# Neural-network predictions for materials that may not exist

Within ML-DFT-r2SCAN, Sm₂PbS₅ (I2₁3) is found to have an effective mass (holes) of 1.21 m_e. Within ML-DFT-r2SCAN, KYP2O7 (Cmcm) is found to have an effective mass (holes) of 3.4 m_e. Within ML-DFT-r2SCAN, SrSc₂PbO₆ (R3) is found to have an effective mass (holes) of 4.9 m_e. FrSc(SeO₄)₂ (P-3) was studied in ML-DFT-r2SCAN, where its effective mass (holes) equals 7.5 m_e. Within ML-DFT-r2SCAN, K₂Ga₂Sb₂O₇ (C2) is found to have an effective mass (holes) of 4.0 m_e. Within ML-r²SCAN+U, Ac₂CoCrO₆ (I4₁/amd) is found to have an effective mass (holes) of 2.58 m_e. C₁₃Li₇Ag₂FO₂ (P2₁) was studied in ML-r²SCAN+rVV10, where its effective mass (holes) equals 1.14 m_e. Within ML-DFT-r2SCAN, RbHS2O7 (P21/c) is found to have an effective mass (holes) of 27.9 m_e. W₂O₂Te₃S₄Cl₈ (Cc) was studied in ML-r²SCAN+U+rVV10, where its effective mass (holes) equals 5.4 m_e. Within ML-DFT-r2SCAN, RaHAsO4·H2O (Pbca) is found to have an effective mass (holes) of 15.3 m_e. C₁₆H₁₇NO₆ (Cmc2₁) was studied in ML-r²SCAN+rVV10, where its effective mass (holes) equals 10.6 m_e. Sc₂SeS₂ (P-3m1) was studied in ML-r²SCAN+rVV10, where its effective mass (holes) equals 0.57 m_e. Cs3Li2In2Ag3S7 (Pnma) was studied in ML-r²SCAN+rVV10, where its effective mass (holes) equals 2.17 m_e. C15H15BrO3 (P21) was studied in ML-r²SCAN+rVV10, where its effective mass (holes) equals 10.0 m_e. K₃TmSi₂O₇ (Pnc2) was studied in ML-DFT-r2SCAN, where its effective mass (holes) equals 5.2 m_e. Within ML-DFT-r2SCAN, CsLa₂F₇ (Cmmm) is found to have an effective mass (holes) of 6.5 m_e. Within ML-DFT-r2SCAN, CaZrF₆ (calcium zirconium hexafluoride) (Cmme) is found to have an effective mass (holes) of 4.0 m_e. Mg2Sn3O8 (R-3m) was studied in ML-DFT-r2SCAN, where its effective mass (holes) equals 3.6 m_e. Within ML-DFT-r2SCAN, Zn₃Cu₆P₄W₃S₂₂ (Cm) is found to have an effective mass (holes) of 2.35 m_e. Within ML-r²SCAN+rVV10, RbC4O3SF9 (P21/c) is found to have an effective mass (holes) of 17.5 m_e. BaCa₂VF₈ (R3m) was studied in ML-r²SCAN+U, where its effective mass (holes) equals 29.0 m_e. Within ML-DFT-r2SCAN, K3Sr2PaO6 (C2/m) is found to have an effective mass (holes) of 5.2 m_e. Within ML-r²SCAN+rVV10, K₂La₂ZrTe₆ (C2/m) is found to have an effective mass (holes) of 0.58 m_e. Within ML-DFT-r2SCAN, Ta₂Ir₂AlSb (I-42d) is found to have an effective mass (holes) of 0.70 m_e. Mg3MoS6 (R-3) was studied in ML-DFT-r2SCAN, where its effective mass (holes) equals 1.15 m_e. CsLiHfTe₃ (Cmcm) was studied in ML-r²SCAN+rVV10, where its effective mass (holes) equals 0.37 m_e. LiScPo₂ (P-3m1) was studied in ML-r²SCAN+rVV10, where its effective mass (holes) equals 0.310 m_e. Within ML-r²SCAN+rVV10, C₁₄H₁₈Cl₂O₂S₂ (P2₁/c) is found to have an effective mass (holes) of 7.9 m_e. Within ML-r²SCAN+rVV10, C₈H₈Cl₄N₄Zn (Cmcm) is found to have an effective mass (holes) of 3.6 m_e. Within ML-r²SCAN+rVV10, BaGe₂NbN₅ (P2₁/c) is found to have an effective mass (holes) of 2.74 m_e. SrHfTeO6 (P-31c) was studied in ML-DFT-r2SCAN, where its effective mass (holes) equals 6.1 m_e. Within ML-r²SCAN+rVV10, C₁₄H₁₄BrNO₂ (Cc) is found to have an effective mass (holes) of 10.1 m_e.